Approximate values: calculated results with some random noise added.

Going by approximate hybrid DFT (HSE06), the energy of the highest saddle point for an impurity jump for diffusion of La-site Sn via La vacancies in La2O3 (P-3m1, hexagonal, 2- charge state) should be 1.42 eV.
For GeS (100) [Pnma] on GeSb2Te4 (0001) [R-3m], the approximate r²SCAN+rVV10 with HSE06 band edges conduction-band edge of the film above that of the substrate is about 1.29 eV.
Using approximate DFT (r2SCAN), we find that the migration energy (Em) for three-dimensional transport for diffusion of Ti-site Ge via Ti vacancies in TiC (Fm-3m, rock-salt) (remark: The search reached its limit of time before it had tried every likely hop, so a lower path is likelier than usual; The C atoms round a vacancy of Ti can bond to each other in many ways, of which a search meets only some) is about 4.08 eV.
Our approximate HSE06 + SOC estimate of the valence-band edge of the first layer above that of the second layer for Hg0.625Cd0.375S0.125Te0.875/Hg0.6875Cd0.3125Se0.1875Te0.8125 on CdS0.1875Te0.8125(110) is about -0.24 eV.
In the case of diffusion of Pt-site Ge via Pt vacancies in Pt, the energy of the highest saddle point for an impurity jump from approximate DFT (r2SCAN) is about 0.48 eV.
The value we adopt for the approximate PBE0 metastable (−/2−) CTL above the VBM of Ba on Hf's site next to Lu on Hf's site in monoclinic HfO2 (P21/c) (remark: the host may rearrange around Ba_Hf–Lu_Hf(-1)) is about 2.8 eV.
What does approximate HSE06 + SOC give for the electron barrier height shift of Sn substituting for Si on the film side of the interface between Si and amorphous Ti0.50Si0.50 (sample 3, site 4, coordinated by 7 Ti and 3 Si)? about 0.06 eV.
